| Compound | Symmetry | Method | α_direct at λ = 589 nm [per μm] |
|---|---|---|---|
| VCr₂O₆ | P-1 | ML-r2SCAN+U shifted to the HSE06 gap | 5.0 |
| Ba₃HfCr₂MoO₁₂ | P-1 | ML-r2SCAN+U shifted to the HSE06 gap | 0.9 |
| C₈H₇V₃O | P2₁/c | ML-r2SCAN+rVV10 shifted to the HSE06 gap | 0.6 |
| CePrO₂Te | I4mm | ML-r2SCAN shifted to the HSE06 gap | 0.0 |
| Rb₆MnI₂H₆ | Fm-3m | ML-r2SCAN+U+rVV10 shifted to the HSE06 gap | 0.0 |
| K₃ICl₂ | Cm | ML-r2SCAN+rVV10 shifted to the HSE06 gap | 0.0 |
| Ca₄Nb₂O₉ | P-1 | ML-r2SCAN shifted to the HSE06 gap | 0.0 |
| Rb₃Y₃TiSe₈ | R-3m | ML-r2SCAN+rVV10 shifted to the HSE06 gap | 3.1 |
| CaPdF₅ | P2₁/c | ML-r2SCAN+U shifted to the HSE06 gap | 0.0 |
| NaBaAgSiO₄ | P2₁2₁2₁ | ML-r2SCAN+U shifted to the HSE06 gap | 0.0 |
| CuAuW2O8 | P-1 | ML-r2SCAN shifted to the HSE06 gap | 3.4 |
| Cs₆Sr₄Ca₃F₂₀ | I4mm | ML-r2SCAN shifted to the HSE06 gap | 0.0 |
| Sr3Rh2HfS9 | C2 | ML-r2SCAN+U shifted to the HSE06 gap | 21.5 |
| La₆N₃Se₄I | Pnma | ML-r2SCAN shifted to the HSE06 gap | 0.1 |
| CsCd5Cl11 | C2/m | ML-r2SCAN+rVV10 shifted to the HSE06 gap | 0.0 |
| InAlTeO₆ | P312 | ML-r2SCAN+rVV10 shifted to the HSE06 gap | 0.0 |
| Cs₂NaYbBr₆ | P1 | ML-r2SCAN+rVV10 shifted to the HSE06 gap | 0.1 |
| C₁₀H₁₄Bi₂O₄Se | P2₁ | ML-r2SCAN+rVV10 shifted to the HSE06 gap | 0.0 |
| Na₂PbO₂ | C2/c | ML-r2SCAN shifted to the HSE06 gap | 0.0 |
| CaGePb₂IClO₃ | Cm | ML-r2SCAN shifted to the HSE06 gap + SOC | 0.2 |
| BaRaSr₄Mo₂N₈ | Pmn2₁ | ML-r2SCAN shifted to the HSE06 gap | 0.0 |
| KRbZrIBr₄Cl | R3m | ML-r2SCAN+rVV10 shifted to the HSE06 gap | 0.0 |
| MgTeO4 | P21/c | ML-r2SCAN+rVV10 shifted to the HSE06 gap | 0.0 |
| SrZnOSe | P6₃mc | ML-r2SCAN shifted to the HSE06 gap | 0.0 |
| Mn(PO₄)(OH) | P-1 | ML-r2SCAN+U shifted to the HSE06 gap | 0.0 |
| CsSCAs | Pnma | ML-r2SCAN+rVV10 shifted to the HSE06 gap | 0.0 |
| Sr₄AmF₁₀ | C2/m | ML-r2SCAN shifted to the HSE06 gap | 0.1 |
| LiBaSb | Pnma | ML-r2SCAN+rVV10 shifted to the HSE06 gap | 13.2 |
| Rb₄YNp₃S₈ | R-3m | ML-r2SCAN+rVV10 shifted to the HSE06 gap | 11.1 |
| SrGa₂O(BO₃)₂ | P4/mcc | ML-r2SCAN shifted to the HSE06 gap | 0.0 |
| Li(PH₃)F₃ | Aem2 | ML-r2SCAN+U+rVV10 shifted to the HSE06 gap | 0.0 |
| Cs₉Rb₄Ca₆Pa₃V₂Se₂₄ | P-6 | ML-r2SCAN+rVV10 shifted to the HSE06 gap | 0.4 |